Surrogate-model predictions

ML-estimated HSE06 run on Hf0.5Zr0.5O2 in hafnia's polar orthorhombic form, with Hf and Zr in alternate (001) planes, B substituting for Zr next to Sc substituting for Hf finished: E_B (neutral) = 1.12 eV